Surrogate-model predictions

1. Ca(111) on PbF2(111) (fluorite structure): ML-r2SCAN+rVV10 (remark: this method failed a lab check: a work of adhesion's change between two substrates) work of separation 1.06 J/m²
2. tetragonal Zr₅Te₄(100) on a cubic PdSb₂(110) substrate: ML-r2SCAN+rVV10 work of separation 1.33 J/m²
3. cubic CoAl(110) on a cubic YPt₂(110) substrate: ML-r2SCAN+rVV10 work of separation 3.43 J/m²
4. tetragonal CuBS₂(101) on an orthorhombic ZnSiN₂(010) substrate: ML-r2SCAN+rVV10 work of separation 1.19 J/m²
5. Bi(0001) on V-ended SrVO3(001) (cubic perovskite structure): ML-r2SCAN+rVV10 (remark: this method has passed no lab check, and failed one on pairs that react) work of separation 0.57 J/m²
6. hexagonal CoSn(10-10) on a trigonal PtSe₂(0001) substrate: ML-r2SCAN+rVV10 work of separation 1.33 J/m²
7. orthorhombic Ru₅Si₃(010) on a tetragonal SrWO₄(001) substrate: ML-r2SCAN+rVV10 (remark: this method failed a lab check: work of separation) work of separation 0.92 J/m²
8. W(100) [Im-3m] on a tetragonal CaHCl(001) substrate: ML-r2SCAN+rVV10 (remark: this method failed a lab check: work of separation) work of separation 0.58 J/m²
9. hexagonal NbN(10-10) on a tetragonal FePt(101) substrate: ML-r2SCAN+rVV10 work of separation 1.96 J/m²
10. TiO₂(100) [P4₂/mnm] on a cubic CrN(100) substrate: ML-r2SCAN+rVV10 work of separation 1.67 J/m²
11. tetragonal Gd₂BiO₂(001) on a hexagonal CoSn(0001) substrate: ML-r2SCAN+rVV10 work of separation 3.01 J/m²
12. C2/m CuAl(001) on Fm-3m Co2MnGe(100): ML-r2SCAN+rVV10 work of separation 4.45 J/m²
13. CuAu(101) on Al2O3(01−12) (corundum structure): ML-r2SCAN+rVV10 (remark: this method failed a lab check: a work of adhesion's change between two substrates) work of separation 0.93 J/m²
14. orthorhombic perovskite-type NaTaO₃(010) with an Au(001) overlayer: ML-r2SCAN+rVV10 (remark: this method failed a lab check: a work of adhesion's change between two substrates) work of separation 0.62 J/m²
15. I41md TaP(103) on R-3c Ti2O3(11-20): ML-r2SCAN+rVV10 work of separation 1.32 J/m²
16. hexagonal Pt₂Si₃(0001) on a cubic SmRh(110) substrate: ML-r2SCAN+rVV10 work of separation 3.01 J/m²
17. SiC(110) (zinc blende type) with an Au(001) overlayer: ML-r2SCAN+rVV10 (remark: this method failed its lab check) work of separation 2.39 J/m²
18. Fm-3m PtIn2(111) on Fm-3m Ag(110): ML-r2SCAN+rVV10 work of separation 1.98 J/m²
19. P6/mmm ScB2(0001) on P6222 NbGe2(0001): ML-r2SCAN+rVV10 work of separation 4.1 J/m²
20. cubic Ir(111) on a cubic BeTe(100) substrate: ML-r2SCAN+rVV10 (remark: this method failed a lab check: work of separation) work of separation 2.3 J/m²
21. cubic ZrRu(110) on a cubic Mg₂Si(110) substrate: ML-r2SCAN+rVV10 (remark: this method failed a lab check: work of separation) work of separation 2.98 J/m²
22. hexagonal ZrTe(10-10) on a cubic LaRu₂(111) substrate: ML-r2SCAN+rVV10 work of separation 1.64 J/m²
23. cubic Ge(110) on a cubic NaBr(110) substrate: ML-r2SCAN+rVV10 work of separation 0.51 J/m²
24. P63mc Ru7B3(10-10) on R-3m HgIn(01-12): ML-r2SCAN+rVV10 work of separation 2.77 J/m²